CoSi2Ru6 (Immm) was studied in ML-DFT-r2SCAN, where its formation energy equals -0.14 eV per atom. tetragonal AgAu14Mn (P4/mmm) was studied in ML-r²SCAN+rVV10, where its formation energy equals -0.07 eV per atom. Within ML-DFT-r2SCAN, monoclinic CoHfRbS3 (C2/c) is found to have a formation energy of -1.42 eV per atom. HoAuS2 (R-3m) was studied in ML-r²SCAN+rVV10, where its formation energy equals -1.50 eV per atom. Within ML-DFT-r2SCAN, hexagonal LaZn5 (P63/mcm) is found to have a formation energy of -0.33 eV per atom. CaZrW2NO7 (P-3m1) was studied in ML-r²SCAN+U, where its formation energy equals -2.52 eV per atom. Within ML-DFT-r2SCAN, orthorhombic Au3LaZn5 (Cmcm) is found to have a formation energy of -0.43 eV per atom. orthorhombic Hf6Ni6Rh3Si13Ta4 (Amm2) was studied in ML-DFT-r2SCAN, where its formation energy equals -0.78 eV per atom.